Surrogate-model predictions

At the estimated r²SCAN+rVV10 level, C2/c LaNbO4(22-1) on Pmn21 Ag3PSe4(010) shows a work of separation of 0.69 J m-2. According to estimated r²SCAN+rVV10, Fm-3m Ir2P(110) on Fm-3m HfC(100) has a work of separation of 2.65 J m-2. According to estimated r²SCAN+rVV10, a film of rhombohedral PtTe(0001) on cubic KBr(100) (remark: this method failed a lab check: work of separation) has a work of separation of 0.28 J m-2. At the estimated r²SCAN+rVV10 level, the In(101)/N-terminated MoN(11−20) interface (remark: this method has passed no lab check, and failed one on pairs that react) shows a work of separation of 0.9 J m-2.